| Formula | Symmetry | Method | Conduction-band effective mass [m_e] |
|---|---|---|---|
| K-dawsonite (potassium aluminum carbonate hydroxide) | - | ML-r2SCAN | 0.58 |
| Rb3YF7 | Cm | ML-r2SCAN | 14.3 |